Source of all values: a machine-learned model estimating the named method's output, not calculations or measurements. Some random noise has been added.

The best-site segregation energy for a single Na interstitial at the interface of Ir2Si on SiGe(001) (remark: an idealized interface), according to estimated r2SCAN, is -1.7 eV.
The value we adopt for the estimated r2SCAN interfacial segregation energy of Al occupying one Ge site at the interface that Ge(001) forms with Ta5Si3 (remark: an idealized interface) is -1.0 eV.
If estimated r2SCAN is used for Te substituting for Si placed at the Mo3Si (A15)-on-SiGe(110) interface (remark: an idealized interface), the resulting segregation energy per dopant atom is -1.66 eV.
The interface segregation energy (referenced to the dopant inside the semiconductor, negative if the best interface site attracts it) for interstitial Cr where TiSi (FeB type) meets Ge(111) (remark: an idealized interface), according to estimated r2SCAN, is -2.43 eV.
Estimated r2SCAN | one S atom in an interstitial position at the interface that SiGe(110) forms with HfSi (FeB type) (remark: an idealized interface) | energy of segregation (dopant at the optimal interface site minus dopant in the semiconductor) | about -3.3 eV
If estimated r2SCAN is used for the Cr interstitial located at the Si(110)/Ti2Pd boundary (remark: an idealized interface), the resulting solute segregation energy (energy with the dopant at its preferred interface site less that with it in the semiconductor) is -2.29 eV.
The entry for an interstitial Hf atom at an interface site in the amorphous Si0.9Ge0.1O2/Si(001) stack (remark: an idealized interface; a learned potential made the glass) records the estimated r2SCAN interfacial dopant segregation energy as -2.0 eV.
Evaluating the interface segregation energy (referenced to the dopant inside the semiconductor, negative if the best interface site attracts it) for a single O interstitial where Ir2Si meets SiGe(001) (remark: an idealized interface) with estimated r2SCAN gives about -1.1 eV.
Q: What is the estimated r2SCAN segregation energy (negative when the best interface site is more stable than a site inside the semiconductor) for Zn occupying one Si site at the SiGe(110) face beneath a layer of La (remark: an idealized interface)? A: -0.65 eV.
Method: estimated r2SCAN; property: dopant segregation energy (positive if the dopant prefers the semiconductor interior to every interface site); structure: the Se_Si substitutional defect at the junction of Zn and Si(001) (remark: an idealized interface); value: -2.2 eV.
Evaluating the bulk-to-interface transfer energy (dopant energy at the best interface site minus that in the semiconductor) for the F interstitial at an interface site in the Cr/SiGe(110) stack (remark: an idealized interface) with estimated r2SCAN gives about -1.3 eV.
Modelling a single B interstitial at the interface of amorphous CaO on Si(001) (remark: an idealized interface; a learned potential made the glass) with estimated r2SCAN, one finds that the segregation energy (final minus initial energy as the dopant leaves the semiconductor interior for the best interface site) is -2.6 eV.
If estimated r2SCAN is used for an extra Na atom between lattice sites at the interface between LaGe (relaxed from COD 7222537) and Si(110) (remark: an idealized interface), the resulting bulk-to-interface transfer energy (dopant energy at the best interface site minus that in the semiconductor) is -1.30 eV.
The predicted segregation energy (minimum dopant energy over interface sites minus its energy within the semiconductor) for TiGe2 on Si(111) with one H atom in an interstitial position at the interface (remark: an idealized interface), using estimated r2SCAN, is -1.1 eV.
Note on a single Ti interstitial placed at the HfGe-on-Si(001) interface (remark: an idealized interface): segregation energy with estimated r2SCAN is -3.8 eV.
For Be on a host lattice site at the junction of TaV2 and Si(110) (remark: an idealized interface), the estimated r2SCAN interfacial dopant segregation energy is about -2.25 eV.
We report the estimated r2SCAN interfacial segregation energy (energy at the preferred interface site, taking the semiconductor interior as zero) for the Zn_i defect at an interface site in the amorphous Y0.8Al0.2O1.5/Si(001) stack (remark: an idealized interface; a learned potential made the glass) as -1.30 eV.
